| compound | symmetry | theory | surface formation energy [J m-2] |
|---|---|---|---|
| tetragonal HfTa4C4(001) slab | I4/m, #87 | ML-r²SCAN | 1.98 |
| monoclinic Ag2HgGeSe4(010) slab | Pc, #7 | ML-r²SCAN+rVV10 | 0.29 |
| orthorhombic La5In11Pd3Rh3(110) slab | Pmc2_1, #26 | ML-r²SCAN | 1.02 |
| tetragonal Y2MgGa9(211) slab | P4/mmm, #123 | ML-r²SCAN | 0.77 |